Surrogate-model predictions

kagome CoSn (10-10) covered by orthorhombic LaRh (010) by ML-predicted r2SCAN+rVV10 → work of separation 2.52 J/m²
rhombohedral Zr3O (0001) covered by hexagonal Co (0001) by ML-predicted r2SCAN+rVV10 → work of separation 4.72 J/m²